Fe5Cu3 (Cmmm), (221) surface
functional: ML-RPBE
DFT-RPBE adsorption energy E_ads of C: 1.93 eV

LaAcO2(O2) (C2/m)
functional: ML-r²SCAN+rVV10
hole eff. mass: 2.18 m0

LaSb3Ir2O12 (C2/c, no. 15)
functional: ML-r²SCANh
remark: without LO-TO splitting
ω_max(Γ): 774 cm-1

GaN (000-1) contacted by NbO
functional: ML-r²SCAN with HSE06 band edges
remark: this method failed a lab check
n-type SBH: 0.90 eV

MgAl2TiO6 (P21/c)
functional: ML-r²SCAN
estimated energy gap: 3.66 eV

body-centered cubic Ta (100)/hexagonal NbSe2 (0001) interface
functional: ML-r²SCAN+rVV10
remark: this method failed a lab check
ideal work of separation: 2.82 J m-2

β-(Al0.75Ga0.25)2O3–β-(Al0.375Ga0.625)2O3 heterointerface, (−201) orientation, at the in-plane lattice constant of β-Al0.75In0.5Ga0.75O3
functional: an ML model of a dielectric-dependent hybrid with spin–orbit coupling
remark: this method failed a lab check
valence band step from β-Al0.75Ga1.25O3 to β-Al1.5Ga0.5O3: -0.25 eV

SrSb6Te3S7 (C2/m, no. 12), substitutional selenium on the antimony site (Se_Sb)
functional: ML-HSE
remark: further charges may be stable
(+1/0) donor level above the valence band: 0.57 eV